Surrogate-model predictions

[estimated HSE06] 2H-AlN, complex formed by silicon at the aluminum position and the lithium interstitial (Si_Al–Li_i): binding energy (positive if they attract) (Si_Al(+1) + Li_i(+1) → Si_Al–Li_i(+2)) = -0.57 eV
[ML-HSE06] zinc-blende GaAs, complex formed by fluorine at the arsenic position and nitrogen at the arsenic position (F_As–N_As): binding energy (positive if they attract) (Fermi level at the conduction band's bottom) = 0.46 eV
[ML-estimated HSE06] BN [F-43m], complex formed by arsenic at the boron position and oxygen at the nitrogen position (As_B–O_N): binding energy (positive if they attract) (As_B(+1) + O_N(+1) → As_B–O_N(+2)) = -0.18 eV
[estimated HSE06] rhombohedral LaAlO3 [R-3c], Ga on Al's site next to Mo on Al's site: binding energy (positive if they attract) (Ga_Al(0) + Mo_Al(-1) → Ga_Al–Mo_Al(-1)) = 0.04 eV
[ML-HSE06] bixbyite Y2O3, complex formed by nitrogen at the oxygen position and selenium at the oxygen position (N_O–Se_O): binding energy (positive if they attract) (Fermi level at the conduction band's bottom) = 0.03 eV
[ML-predicted HSE06] 2H-WSe2, complex formed by tantalum at the tungsten position and the vanadium interstitial: binding energy (positive if they attract) (Ta_W(-1) + vanadium_i(+2) → Ta_W–vanadium_i(+1)) = 0.89 eV
[ML-predicted HSE06] monoclinic HfO2 [P21/c], complex formed by tantalum at the hafnium position and the copper interstitial (Ta_Hf–Cu_i): binding energy (positive if they attract) (between neutral defects) = 0.66 eV
[ML-HSE06] monoclinic Ga2O3, complex formed by sodium at the gallium position and the vanadium interstitial: binding energy (positive if they attract) (between neutral defects) = 6.82 eV
[estimated HSE06] monoclinic ZrO2, complex formed by cadmium at the zirconium position and molybdenum at the zirconium position (Cd_Zr–Mo_Zr): binding energy (positive if they attract) (Cd_Zr(-1) + Mo_Zr(+2) → Cd_Zr–Mo_Zr(+1)) = 0.73 eV
[ML-predicted HSE06] sphalerite-type CdTe, complex formed by iodine at the tellurium position and nitrogen at the tellurium position (I_Te–N_Te): binding energy (positive if they attract) (between neutral defects) = 1.89 eV
[ML-HSE06] α-quartz SiO2 [P3221], complex formed by tin at the silicon position and yttrium at the silicon position (Sn_Si–Y_Si): binding energy (positive if they attract) (Fermi level at mid-gap) = -0.08 eV
[estimated HSE06] B4 ZnO, complex formed by tantalum at the zinc position and the potassium interstitial (Ta_Zn–K_i): binding energy (positive if they attract) (Ta_Zn(+2) + K_i(+1) → Ta_Zn–K_i(+3)) = -0.93 eV
[ML-predicted HSE06] rutile GeO2, complex formed by a germanium vacancy defect and the potassium interstitial (Vac_Ge–K_i): binding energy (positive if they attract) (between neutral defects) = 4.24 eV
[ML-HSE06] zinc-blende Si0.5Ge0.5, complex formed by hafnium at the germanium position and rhenium at the silicon position (Hf_Ge–Re_Si), long-range-ordered alloy: binding energy (positive if they attract) (between neutral defects) = 0.46 eV
[ML-predicted HSE06] beta-Si3N4 [P63/m], complex formed by germanium at the silicon position and the lithium interstitial (Ge_Si–Li_i): binding energy (positive if they attract) (Ge_Si(-2) + Li_i(-1) → Ge_Si–Li_i(-3)) = 0.11 eV
[ML-predicted HSE06] corundum (Al2O3), complex formed by boron at the aluminum position and the hydrogen interstitial (B_Al–H_i): binding energy (positive if they attract) (between neutral defects) = 1.06 eV
[ML-predicted HSE06] 4H-SiC [P63mc], complex formed by calcium at the silicon position and magnesium at the silicon position (Ca_Si–Mg_Si): binding energy (positive if they attract) (Ca_Si(0) + Mg_Si(0) → Ca_Si–Mg_Si(0)) = 0.73 eV
[estimated HSE06] ZB InP, complex formed by beryllium at the indium position and gallium at the phosphorus position (Be_In–Ga_P): binding energy (positive if they attract) (Be_In(-1) + Ga_P(-1) → Be_In–Ga_P(-2)) = -0.04 eV
[estimated HSE06] rutile SnO2 [P42/mnm], complex formed by magnesium at the tin position and the hydrogen interstitial (Mg_Sn–H_i): binding energy (positive if they attract) (Mg_Sn(0) + H_i(+1) → Mg_Sn–H_i(+1)) = 0.78 eV
[estimated HSE06] zinc-blende GaP [F-43m], complex formed by aluminum at the gallium position and the hydrogen interstitial (Al_Ga–H_i): binding energy (positive if they attract) (between neutral defects) = 0.04 eV
[estimated HSE06] diamond cubic Si, complex formed by a substitutional sulfur impurity and the fluorine interstitial (S_Si–F_i): binding energy (positive if they attract) (Fermi level at the conduction band's bottom) = 1.18 eV
[estimated HSE06] tetragonal SrTiO3, complex formed by lutetium at the titanium position and the hydrogen interstitial (Lu_Ti–H_i): binding energy (positive if they attract) (Lu_Ti(-1) + H_i(+1) → Lu_Ti–H_i(0)) = -0.09 eV
[estimated HSE06] zinc-blende ZnSe [F-43m], complex formed by aluminum at the zinc position and the manganese interstitial (Al_Zn–Mn_i): binding energy (positive if they attract) (Al_Zn(+1) + Mn_i(0) → Al_Zn–Mn_i(+1)) = 0.2 eV
[estimated HSE06] 2H-MoS2 [P63/mmc], complex formed by phosphorus at the sulfur position and scandium at the molybdenum position (P_S–Sc_Mo): binding energy (positive if they attract) (between neutral defects) = 0.36 eV